CaMgCdTe<sub>3</sub> in No. 9 was studied in ML-hybrid DFT (HSE06), where its estimated VBM–CBM gap equals 2.91 eV.
Ag<sub>2</sub>HfSe<sub>3</sub> in No. 9 was studied in ML-hybrid DFT (HSE06), where its estimated VBM–CBM gap equals 1.71 eV.
Eu<sub>3</sub>Nb<sub>2</sub>N<sub>5</sub>S<sub>2</sub> in No. 1 was studied in ML-hybrid DFT (HSE06), where its estimated VBM–CBM gap equals 0.61 eV.
Within ML-hybrid DFT (HSE06), CuPdS2 in P42/mmc is found to have an estimated VBM–CBM gap of 0.00 eV.
Pd3BiGe in Immm was studied in ML-hybrid DFT (HSE06), where its estimated VBM–CBM gap equals 0.00 eV.
Sr3SbP in P21/c was studied in ML-hybrid DFT (HSE06), where its estimated VBM–CBM gap equals 1.38 eV.
Within ML-hybrid DFT (HSE06), Cd<sub>2</sub>In<sub>4</sub>Zr<sub>2</sub>AsP<sub>7</sub> in No. 8 is found to have an estimated VBM–CBM gap of 1.06 eV.
Within ML-hybrid DFT (HSE06), Sc<sub>10</sub>Se<sub>19</sub> in No. 86 is found to have an estimated VBM–CBM gap of 0.36 eV.
Within ML-hybrid DFT (HSE06), CaPdSO6 in P312 is found to have an estimated VBM–CBM gap of 3.30 eV.
BaPbGe2O6 in P21 was studied in ML-hybrid DFT (HSE06), where its estimated VBM–CBM gap equals 4.67 eV.
Within ML-hybrid DFT (HSE06), La7Nb3O18 in P1 is found to have an estimated VBM–CBM gap of 4.70 eV.
MnZrO4 in C2/m was studied in ML-hybrid DFT (HSE06), where its estimated VBM–CBM gap equals 3.27 eV.